Rough figures, taken from calculations and perturbed at random

monoclinic HZO (Pc), C-Sr pair (CO–SrHf), ordered alloy structure by approximate HSE06 (remark: the host may rearrange around C_O–Sr_Hf(+2)) → (0/2+) transition level above the valence band 2.95 eV
3C-silicon carbide (F-43m), B-vacancy pair (BSi–VSi) by approximate HSE06 (remark: B_Si–v_Si(0) can rearrange into a lower defect; B_Si–v_Si can rearrange into a lower defect) → (1-/0) acceptor level above the valence band 0.93 eV
theta-aluminum oxide, Ga-Ga pair (GaAl–GaAl) by approximate HSE06 (remark: some electrons of Ga_Al–Ga_Al(-2) may be the host's own; the host may rearrange around Ga_Al–Ga_Al(-2)) → (2-/0) transition level above the valence band 6.19 eV
m-hafnia, N-vacancy pair (NO–VO) by approximate HSE06 (remark: at or just beyond a band edge in HSE06) → (3-/2-) triple acceptor level above the valence band 5.74 eV
HfSiO4 (I41/amd), N on O's site next to Si on Hf's site by approximate HSE06 → (3-/2-) triple acceptor level above the valence band 5.71 eV
monoclinic zirconium dioxide, Cl-Ga pair (ClO–GaZr) by approximate HSE06 → (2-/0) transition level above the valence band 4.65 eV
magnesium oxide, B-N pair (BMg–NO) by approximate HSE06 (remark: B_Mg–N_O(+4) has rearranged away from the named sites; B_Mg–N_O(+4) may not be converged) → (0/4+) transition level above the valence band 1.14 eV
germanium, Al-In pair (AlGe–InGe) by approximate HSE06 → (1-/0) acceptor level above the valence band 0.17 eV
bixbyite yttria, Al-Si pair (AlY–SiY) by approximate HSE06 → (1+/2+) double donor level above the valence band 0.65 eV